Machine-learning estimates, not calculations

According to ML-HSE06, a single F interstitial paired with the Zr monovacancy at nearest-neighbour distance in monoclinic ZrO2 has a binding energy with the Fermi level at the conduction band's bottom of 0.09 eV.
At the ML-HSE06 level, a carbon atom at an interstitial site beside a tin atom occupying a hafnium site in polar orthorhombic HfO2 shows a charge-conserving binding energy for Sn_Hf(0) + C_i(+2) → Sn_Hf–C_i(+2) of 0.68 eV.
According to estimated HSE06, a single Cd atom replacing Al next to As substituting for O in alpha-Al2O3 (space group R-3c) has a binding energy of the neutral pair of 2.55 eV.
According to estimated HSE06, a nearest-neighbor pair of a Cl_i interstitial and a Mn_C substitution in 4H-SiC (space group P63mc) (remark: shallow levels aren't counted) has a ε(+2/+1) measured down from the conduction band edge of 2.04 eV.
According to estimated HSE06, interstitial Co next to interstitial Li in silicon has a binding energy (positive if they attract) (Co_i(+1) + Li_i(+1) → Co_i–Li_i(+2)) of -0.28 eV.
According to ML-predicted HSE06, a nearest-neighbor pair of Si on the Zr site and an In_Hf substitution in Hf0.5Zr0.5O2 in hafnia's polar orthorhombic form, with Hf and Zr in alternate (001) planes has a binding energy (attraction positive) for In_Hf(0) + Si_Zr(+1) → In_Hf–Si_Zr(+1) of 0.46 eV.
At the estimated HSE06 level, the Mn_i defect as a nearest neighbour of a single Cl interstitial in wurtzite GaN shows a neutral binding energy of 1.08 eV.
According to ML-estimated HSE06, the +1 state of diffusing Al interstitials in zinc-blende InP has a migration enthalpy of 1.23 eV.
At the ML-estimated HSE06 level, the Se_O-V_Si pair in low quartz (SiO2) (remark: shallow levels aren't counted) shows a thermodynamic -1/-2 level above the valence band of 5.36 eV.
According to ML-estimated HSE06, the Be_Ga-Na_Ga pair in monoclinic Ga2O3 (remark: shallow levels aren't counted) has a 0/-1 charge-state transition energy above the VBM of 1.2 eV.
According to ML-predicted HSE06, Al on Ge's site next to S on O's site in rutile GeO2 has a stabilization energy of the pair in Al_Ge(-1) + S_O(+2) → Al_Ge–S_O(+1) of 1.06 eV.
According to ML-predicted HSE06, B on Al's site next to interstitial Fe in wurtzite AlN has a binding energy for B_Al(0) + Fe_i(+2) → B_Al–Fe_i(+2) of 1.35 eV.
At the ML-predicted HSE06 level, Cd migration by the interstitial mechanism in In2O3 (space group Ia-3) (bixbyite, charge +2) shows a kinetic barrier to long-range diffusion of 0.86 eV.
According to ML-estimated HSE06, Be on Si's site next to interstitial H in hafnon, HfSiO4 (remark: shallow levels aren't counted) has a transition level for +2/+1 relative to the VBM of 0.03 eV.
According to estimated HSE06, the Na_Si substitutional defect in the first coordination shell of substitutional Re on the Si site in orthorhombic Si2N2O has a binding energy of the 0 complex of 2.21 eV.
At the ML-HSE06 level, the Mg_In-Zr_Zn pair in InGaZnO4 (space group P2/m) (an ordered alloy) shows a binding energy for all-neutral constituents of 3.2 eV.